These calculated values have been blurred a little, so none is exact

approximate HSE06 gives the nearest-neighbour configuration of the B_Si substitutional defect and the Pt-on-Si substitution in silicon a binding energy (positive if they attract) (B_Si(-1) + Pt_Si(+2) → B_Si–Pt_Si(+1)) of 0.43 eV.

approximate HSE06 predicts that C at a site normally held by O in the first coordination shell of H at an interstitial site in α-Al2O3 (remark: C_O–H_i(+7) may not be converged; C_O(+6) may not be converged) has a binding energy of the +7 complex of -2.07 eV.

approximate HSE06 predicts that a nearest-neighbor pair of Si substituting for Hf and N substituting for O in polar orthorhombic HfO2 (remark: N_O–Si_Hf(+5) has rearranged away from the named sites; N_O–Si_Hf(+5) may not be converged; the host may rearrange around N_O(+7); N_O(+7) may not be converged) has a binding energy with the Fermi level at the host's own trapped hole's level of 2.27 eV.

approximate HSE06 predicts that the Mg-on-Si substitution immediately neighbouring N occupying one C site in 4H-SiC has an energy released by the reaction Mg_Si(-1) + N_C(+1) → Mg_Si–N_C(0) of 1.85 eV.

approximate HSE06 predicts that a vacancy left by a missing W atom paired with Ta occupying one W site at nearest-neighbour distance in bulk 2H-WSe2 (remark: Ta_W–v_W(-3) may not be converged) has a binding energy (positive if they attract) (Ta_W(-1) + v_W(-2) → Ta_W–v_W(-3)) of -0.5 eV.